Approximate values from a learned model.

Task: estimate the ML-r2SCAN+rVV10 result for ML SnSe in contact with As(0001).
Answer: ideal work of separation (unrelaxed) 0.4 J/m²

Task: estimate the ML-r2SCAN+rVV10 result for ML MoSSe (S side down) in contact with Ga(010).
Answer: ideal work of separation (unrelaxed) 0.5 J/m²

Task: estimate the ML-r2SCAN+rVV10 result for monolayer ZrS2 on As(0001).
Answer: ideal work of separation (unrelaxed) 0.3 J/m²

Task: estimate the ML-r2SCAN+rVV10 result for ML WSi₂N₄ in contact with AuIn₂(111).
Answer: ideal work of separation (unrelaxed) 0.3 J/m²